Estimated by a model fitted to DFT

Within ML-predicted HSE06, a pair made of antimony on the aluminum site and hafnium on the lanthanum site in rhombohedral AlLaO₃ in R3̄c (remark: shallow levels aren't counted) is found to have a (+/3+) thermodynamic transition level below the conduction band edge of 1.71 eV.

A pair made of barium on the beryllium site and arsenic on the beryllium site in alpha-BeO was studied in ML-estimated HSE06 (remark: shallow levels aren't counted), where its (+/2+) thermodynamic transition level below the conduction band edge equals 7.03 eV.

A pair made of phosphorus on the nitrogen site and lanthanum on the gallium site in GaN was studied in ML-predicted HSE06 (remark: shallow levels aren't counted), where its (0/+) thermodynamic transition level below the conduction band edge equals 2.55 eV.

A pair made of an interstitial fluorine atom and hafnium on the gallium site in GaP was studied in ML-predicted HSE06 (remark: shallow levels aren't counted), where its (0/2+) thermodynamic transition level below the conduction band edge equals 2.21 eV.